Machine-learning estimates, not calculations

Sr2Ge(001) (Pnma)/ZnS(100) (F-43m) by ML-estimated r2SCAN+rVV10 -> work of separation 1.45 J/m²